Learned estimates of DFT results for real and hypothetical materials (not calculations)

We ran ML-r2SCAN+rVV10 with HSE06 band edges on tetragonal WSi2 (001)/α-B6O (10-11), lattice match 2 (remark: this method failed a lab check) and found that its n-type SBH is 1.34 eV.